Q: What does ML-HSE06 give for BeRa2Ge3Te2O15 in C222_1?
A: The estimated band gap is 4.22 eV.

Task: estimate the ML-HSE06 result for CrLiN in P4/nmm.
Answer: estimated band gap 0.00 eV

Task: estimate the ML-HSE06 result for Cd2Cu4P2Se in P-3m1.
Answer: estimated band gap 0.00 eV

Task: estimate the ML-HSE06 result for AlScYLaO6 in P2_1.
Answer: estimated band gap 6.39 eV